| Compound | Space group | Case | Method | Remark | Result |
|---|---|---|---|---|---|
| Mg2CdZnSe4 | I-42m | In on Zn's site | ML-HSE | further charges may be stable | donor level (+/0) above Ev 2.68 eV |
| non-crystalline Si0.48Y0.3La0.15Al0.07Ox | - | - | ML-r²SCAN+rVV10 | a learned potential made the glass | elastic modulus (E) 87 GPa |
| trigonal Sc5PbSb4 | P-3m1, no. 164 | - | ML-r²SCAN+rVV10 | - | ħω_p 2.66 eV |
| rhombohedral Y2AgCuO4(01-12) | R-3m, no. 166 | from the bulk band edges | ML-r²SCAN | - | ionization energy 4.79 eV |
| monoclinic KLu(CO3)2 | C2/c, no. 15 | neutral vacancy on the O sublattice (VO), under oxygen-rich conditions | ML-r²SCAN | - | ΔEf 4.58 eV |
| W(110) coating on NbC(110) | - | - | ML-r²SCAN+rVV10 | this method failed a lab check | interfacial work of separation 5.23 J m⁻² |
| cubic RbTaN2 | Fd-3m, no. 227 | - | ML-r²SCAN | without LO-TO splitting | maximum zone-center phonon frequency (no LO-TO splitting) 1044 1/cm |
| monoclinic hafnium(II) bromide | Pm, no. 6 | - | ML-r²SCAN | - | rigidity modulus 15.1 GPa |
| Os(0001) coating on NiSi2(110) | - | - | ML-r²SCAN+rVV10 | this method failed a lab check | interfacial work of separation 4.37 J m⁻² |
| orthorhombic ZnCoFe2Nb2O10 | Pmn21, no. 31 | - | ML-r²SCAN | - | bulk modulus B 155 GPa |
| AlNbO4 | I41md | (100) surface | ML-r²SCAN | - | ionization energy 7.89 eV |
| amorphous Hf65Zr33La2 oxide | - | - | ML-r²SCAN+rVV10 | a learned potential made the glass | elastic modulus (E) 145 GPa |
| CaTi(AsO4)2 | C2/m | (100) surface | ML-r²SCAN | - | surface energy γ 0.73 J m⁻² |
| MgSc/SiO2 stack | - | - | ML-r²SCAN | a learned potential made the glass | unrelaxed W_sep 1.87 J m⁻² |
| non-crystalline S0.38Ga0.3Se0.19Ge0.13 | - | - | ML-r²SCAN with HSE06's shift | a learned potential made the glass; this method failed a lab check | predicted Tauc gap 1.94 eV |
| tetragonal SrCa7Si2Pd6 | P-421c, no. 114 | neutral vacancy on the Si sublattice (VSi), under silicon-rich conditions | ML-r²SCAN | - | ΔEf 2.12 eV |